| compound | space group | system | theory | remark | result |
|---|---|---|---|---|---|
| Zn2Si2ClO4 | P3 | T = 300 K | ML-r2SCAN+rVV10 | - | isotope-pure lattice thermal conductivity (LTC) 4.1 W/(m·K) |
| Pnma tin selenide (100)/Pnma gadolinium aluminate (100) junction | - | - | ML-r2SCAN+rVV10 with HSE06 band edges | 4f levels left out | ΔEv (SnSe relative to GdAlO3) 3.32 eV |